compound	symmetry	case	functional	remark	ionization potential [eV]
orthorhombic Ti3Cu4GeN8 (100)	Pna21	-	ML-DFT-r2SCAN	-	4.9
orthorhombic MgCrO4 (011)	Cmcm	-	ML-DFT-r2SCAN	-	7.9
monoclinic YAsSe3 (001)	P21/m	-	ML-r2SCAN+rVV10	-	5.9
monoclinic KAsS2 (010)	P21/c	-	ML-DFT-r2SCAN	-	4.8
rhombohedral CaLa3As3SO13 (2-1-13)	R-3	-	ML-r2SCAN+D4	-	6.0
S2Mo3O15	P21	(001) surface	ML-r2SCAN+U+rVV10	-	8.9
monoclinic Zn3Be2S5 (11-2)	Cm	-	ML-r2SCAN+rVV10	-	6.5
monoclinic NaSrBO3 (10-1)	P21/c	-	ML-DFT-r2SCAN	-	4.4
tetragonal AgZn2InS4 (123)	P42/m	-	ML-DFT-r2SCAN	-	6.0
monoclinic Pb2SiO4 (110)	C2/c	-	ML-r2SCAN+rVV10	-	5.3
triclinic Cs2Be4P2ClF21 (100)	P1	-	ML-r2SCAN+rVV10	-	8.5
monoclinic Lu7In7BiSbSe25 (110)	C2	-	ML-r2SCAN+rVV10	-	5.8
cubic Na4MgZn3N4 (110)	P-43m	-	ML-DFT-r2SCAN	-	2.8
monoclinic Er3Cu3Sb4 (101)	C2/m	-	ML-DFT-r2SCAN	4f levels left out	4.3
tetragonal Ca3HgSe4 (100)	I4/mmm	-	ML-r2SCAN+rVV10	-	4.9
BaFe2Cl8	C2/c	(100) surface	ML-r2SCAN+U+rVV10	-	8.0